Estimated by a model fitted to DFT

We ran surrogate HSE06 on the 1NN complex of Zn substituting for Si with one Ag atom in place of a host Si atom in diamond cubic Si (remark: shallow levels aren't counted) and found that its +1/0 level relative to the VBM is 0.09 eV.